Estimated by a model fitted to DFT

Q: What does ML-estimated r²SCAN+rVV10 give for cubic ScSe (100) on top of monoclinic CuAl (001)?
A: The W_sep is 1.63 J/m2.

Task: estimate the ML-estimated r²SCAN+rVV10 result for hexagonal Ti (10-10) on top of cubic C (111) (remark: this method failed a lab check: work of separation).
Answer: W_sep 5.86 J/m2